# ML estimates

[ML-r²SCAN] Sb3Cu2Ga2 in Immm, #71: resistivity times mean free path along best axis = 13.9 ×10⁻¹⁶ Ω m²
[ML-r²SCAN] Zr4Cu3Be in P4/mmm: lowest plasma frequency = 2.96 eV
[ML-r²SCAN] La5Bi2Ge2 in Cmce, #64: interband ε2 (5 eV) = 9.1
[ML-r²SCAN with HSE06 band edges] RhSn2 on Ge(111) (remark: this method failed a lab check): hole barrier = -0.05 eV